Surrogate-model predictions

* PtSn₂(110)/cubic LaAlO₃(110): estimated r²SCAN+rVV10 (remark: this method failed a lab check: work of separation) work of separation (WoS) 0.77 J/m^2
* LiPb(112̄0)/rhombohedral BaTiO₃(112̄0): estimated r²SCAN+rVV10 (remark: this method failed a lab check: work of separation) work of separation (WoS) 0.82 J/m^2
* NdSe(100)/VRh₃(100): estimated r²SCAN+rVV10 work of separation (WoS) 2.79 J/m^2
* Im-3m Nb(110) on P63/mmc Ti2InN(0001): estimated r²SCAN+rVV10 work of separation (WoS) 4.79 J/m^2
* MoSi₂(001)/Y₂C₃(110): estimated r²SCAN+rVV10 work of separation (WoS) 2.65 J/m^2
* LiPb(112̄0)/HfSi(001): estimated r²SCAN+rVV10 work of separation (WoS) 1.43 J/m^2
* P-3m1 SiTe2(0001) on R-3m Al4C3(0001): estimated r²SCAN+rVV10 (remark: this method failed a lab check: work of separation) work of separation (WoS) 0.48 J/m^2
* ZrNi₃(0001)/TiRu(111): estimated r²SCAN+rVV10 work of separation (WoS) 4.01 J/m^2
* CaPtO₃(110)/Ba₂ZrO₄(001): estimated r²SCAN+rVV10 work of separation (WoS) 1.08 J/m^2
* Pmmn CuTe(001) on Fm-3m Al(111): estimated r²SCAN+rVV10 work of separation (WoS) 0.43 J/m^2
* TiAlN₂(001) [rock salt (100)]/PrCd(111): estimated r²SCAN+rVV10 work of separation (WoS) 1.53 J/m^2
* TaIrTe₄(001)/PtSe₂(0001): estimated r²SCAN+rVV10 work of separation (WoS) 0.34 J/m^2